Learned estimates of DFT results for real and hypothetical materials (not first-principles results)

## amorphous SiO2/HfO2 with an oxide layer of 50% Al and 50% Ba
ML-r²SCAN results
remark: a learned potential made the glass; this method failed a lab check; the HfO2 is largely crystalline
ΔV_th: -0.74 V

## (Ba,Be)O_x-inserted amorphous SiO2/HfO2 (inserted cations: 75% Ba, 25% Be)
ML-r²SCAN results
remark: a learned potential made the glass; this method failed a lab check; the HfO2 is largely crystalline
ΔV_th: -1.16 V

## (Sn,W)O_x-inserted amorphous SiO2/HfO2 (inserted cations: 50% Sn, 50% W)
ML-r²SCAN results
remark: a learned potential made the glass; this method failed a lab check; the HfO2 is largely crystalline
ΔV_th: -0.22 V

## (Na,Mg)O_x-inserted amorphous SiO2/HfO2 (inserted cations: 75% Na, 25% Mg)
ML-r²SCAN results
remark: a learned potential made the glass; this method failed a lab check; the HfO2 is largely crystalline
ΔV_th: -1.32 V

## (Eu,Gd)O_x-inserted amorphous SiO2/HfO2 (inserted cations: 75% Eu, 25% Gd)
ML-r²SCAN results
remark: a learned potential made the glass; this method failed a lab check; the HfO2 is largely crystalline
ΔV_th: -0.42 V

## (Na,Lu)O_x-inserted amorphous SiO2/HfO2 (inserted cations: 75% Na, 25% Lu)
ML-r²SCAN results
remark: a learned potential made the glass; this method failed a lab check; the HfO2 is largely crystalline
ΔV_th: -1.34 V

## amorphous SiO2/HfO2 with an oxide layer of 50% Pr and 50% Ga
ML-r²SCAN results
remark: a learned potential made the glass; this method failed a lab check; the HfO2 is largely crystalline
ΔV_th: -0.33 V

## (Ce,La)O_x-inserted amorphous SiO2/HfO2 (inserted cations: 50% Ce, 50% La)
ML-r²SCAN results
remark: a learned potential made the glass; this method failed a lab check; the HfO2 is largely crystalline
ΔV_th: -0.54 V

## (Pb,Eu)O_x-inserted amorphous SiO2/HfO2 (inserted cations: 75% Pb, 25% Eu)
ML-r²SCAN results
remark: a learned potential made the glass; this method failed a lab check; the HfO2 is largely crystalline
ΔV_th: -0.80 V

## (Lu,W)O_x-inserted amorphous SiO2/HfO2 (inserted cations: 50% Lu, 50% W)
ML-r²SCAN results
remark: a learned potential made the glass; this method failed a lab check; the HfO2 is largely crystalline
ΔV_th: -0.10 V

## (W,Rb)O_x-inserted amorphous SiO2/HfO2 (inserted cations: 75% W, 25% Rb)
ML-r²SCAN results
remark: a learned potential made the glass; this method failed a lab check; the HfO2 is largely crystalline
ΔV_th: -0.88 V

## (Na,W)O_x-inserted amorphous SiO2/HfO2 (inserted cations: 50% Na, 50% W)
ML-r²SCAN results
remark: a learned potential made the glass; this method failed a lab check; the HfO2 is largely crystalline
ΔV_th: -1.01 V

## (Al,Y)O_x-inserted amorphous SiO2/HfO2 (inserted cations: 50% Al, 50% Y)
ML-r²SCAN results
remark: a learned potential made the glass; this method failed a lab check; the HfO2 is largely crystalline
ΔV_th: -0.17 V

## amorphous SiO2/HfO2 with an oxide layer of U, at 10.9×10¹⁴ cations/cm²
ML-r²SCAN results
remark: a learned potential made the glass; this method failed a lab check; the HfO2 is largely crystalline
ΔV_th: -0.26 V

## (Ge,Tc)O_x-inserted amorphous SiO2/HfO2 (inserted cations: 50% Ge, 50% Tc)
ML-r²SCAN results
remark: a learned potential made the glass; this method failed a lab check; the HfO2 is largely crystalline
ΔV_th: -0.18 V

## a-SiO2/a-HfO2 (oxide layer: 50% Ga + 50% Sm, 10.9×10¹⁴ cations/cm²)
ML-r²SCAN results
remark: a learned potential made the glass; this method failed a lab check; the HfO2 is largely crystalline
ΔV_th: -0.25 V

## (Be,Gd)O_x-inserted amorphous SiO2/HfO2 (inserted cations: 75% Be, 25% Gd)
ML-r²SCAN results
remark: a learned potential made the glass; this method failed a lab check; the HfO2 is largely crystalline
ΔV_th: -0.09 V

## (Ce,Y)O_x-inserted amorphous SiO2/HfO2 (inserted cations: 50% Ce, 50% Y)
ML-r²SCAN results
remark: a learned potential made the glass; this method failed a lab check; the HfO2 is largely crystalline
ΔV_th: -0.45 V

## (V,Ga)O_x-inserted amorphous SiO2/HfO2 (inserted cations: 75% V, 25% Ga)
ML-r²SCAN results
remark: a learned potential made the glass; this method failed a lab check; the HfO2 is largely crystalline
ΔV_th: -0.11 V

## amorphous SiO2/HfO2 with an oxide layer of 75% Sr and 25% Bi
ML-r²SCAN results
remark: a learned potential made the glass; this method failed a lab check; the HfO2 is largely crystalline
ΔV_th: -1.14 V

## (Yb,Y)O_x-inserted amorphous SiO2/HfO2 (inserted cations: 75% Yb, 25% Y)
ML-r²SCAN results
remark: a learned potential made the glass; this method failed a lab check; the HfO2 is largely crystalline
ΔV_th: -0.30 V

## amorphous SiO2/HfO2 with an oxide layer of Pb
ML-r²SCAN results
remark: a learned potential made the glass; this method failed a lab check; the HfO2 is largely crystalline
ΔV_th: -0.91 V

## amorphous SiO2/HfO2 with an oxide layer of 75% Na and 25% In
ML-r²SCAN results
remark: a learned potential made the glass; this method failed a lab check; the HfO2 is largely crystalline
ΔV_th: -1.33 V

## (Ba,Ag)O_x-inserted amorphous SiO2/HfO2 (inserted cations: 75% Ba, 25% Ag)
ML-r²SCAN results
remark: a learned potential made the glass; this method failed a lab check; the HfO2 is largely crystalline
ΔV_th: -1.34 V

## amorphous SiO2/HfO2 with an oxide layer of 50% Dy and 50% Mo
ML-r²SCAN results
remark: a learned potential made the glass; this method failed a lab check; the HfO2 is largely crystalline
ΔV_th: -0.24 V

## (Ag,Sr)O_x-inserted amorphous SiO2/HfO2 (inserted cations: 75% Ag, 25% Sr)
ML-r²SCAN results
remark: a learned potential made the glass; this method failed a lab check; the HfO2 is largely crystalline
ΔV_th: -1.06 V

## (Ca,W)O_x-inserted amorphous SiO2/HfO2 (inserted cations: 75% Ca, 25% W)
ML-r²SCAN results
remark: a learned potential made the glass; this method failed a lab check; the HfO2 is largely crystalline
ΔV_th: -0.67 V

## a-SiO2/a-HfO2 (oxide layer: 50% Nd + 50% U, 3.6×10¹⁴ cations/cm²)
ML-r²SCAN results
remark: a learned potential made the glass; this method failed a lab check; the HfO2 is largely crystalline
ΔV_th: -0.28 V

## a-SiO2/a-HfO2 (oxide layer: 50% La + 50% Ca, 10.9×10¹⁴ cations/cm²)
ML-r²SCAN results
remark: a learned potential made the glass; this method failed a lab check; the HfO2 is largely crystalline
ΔV_th: -0.80 V

## (Lu,Nb)O_x-inserted amorphous SiO2/HfO2 (inserted cations: 50% Lu, 50% Nb)
ML-r²SCAN results
remark: a learned potential made the glass; this method failed a lab check; the HfO2 is largely crystalline
ΔV_th: -0.07 V

## amorphous SiO2/HfO2 with an oxide layer of 75% V and 25% B
ML-r²SCAN results
remark: a learned potential made the glass; this method failed a lab check; the HfO2 is largely crystalline
ΔV_th: -0.21 V

## amorphous SiO2/HfO2 with an oxide layer of 75% Cs and 25% Nd
ML-r²SCAN results
remark: a learned potential made the glass; this method failed a lab check; the HfO2 is largely crystalline
ΔV_th: -1.83 V